# Output of a DFT surrogate for known or invented materials (not first-principles results)

Task: estimate the ML-r2SCAN+rVV10 result for monoclinic TeS₂ (100) (C2/m) (from the bulk band edges).
Answer: valence band maximum below the vacuum level 5.4 eV

Q: What does ML-r2SCAN+rVV10 give for monoclinic K₃CeAc₂Se₆ (201) (C2/m) (from the bulk band edges)?
A: The valence band maximum below the vacuum level is 3.4 eV.